Calculated results with some random noise added

HfZrO4 (Pc), substitutional Mg on the Hf site paired with substitutional La on the Hf site (Mg_{Hf}–La_{Hf}), an ordered alloy by approximate HSE06 (remark: the host may rearrange around La_Hf–Mg_Hf(+2); the host may rearrange around La_Hf–Mg_Hf(+1)) => E(2+/+) - E_VBM 0.2 eV
polar orthorhombic HfO2 (Pca2_1), substitutional Si on the Hf site paired with substitutional N on the O site (Si_{Hf}–N_{O}) by approximate HSE06 (remark: some electrons of N_O–Si_Hf(-2) may be the host's own; some electrons of N_O–Si_Hf(-3) may be the host's own) => E(2-/3-) - E_VBM 5.48 eV
corundum (Al2O3), substitutional Zn on the Al site paired with substitutional Ge on the Al site (Zn_{Al}–Ge_{Al}) by approximate HSE06 => complex binding energy ((Ge_{Al}–Zn_{Al})^{0} formed from Ge_{Al}^{+} + Zn_{Al}^{-}, > 0 is attractive) 0.49 eV
wurtzite GaN, N vacancy paired with a Ga vacancy (V_{N}–V_{Ga}) by approximate HSE06 (remark: a lower state of v_Ga–v_N(+2) may be missing) => E(3+/2+) - E_VBM 0.2 eV
wurtzite AlN (P63mc), S on N's site next to interstitial N by approximate HSE06 (remark: S_N–N_i(+4) has rearranged away from the named sites; S_N–N_i(+4) may not be converged; the host may rearrange around S_N–N_i(+2)) => E(4+/2+) - E_VBM 0.39 eV
4H-SiC (P63mc), As on Si's site next to interstitial F by approximate HSE06 => complex binding energy ((As_{Si}–F_{i})^{0} formed from As_{Si}^{+} + F_{i}^{-}, > 0 is attractive) 0.38 eV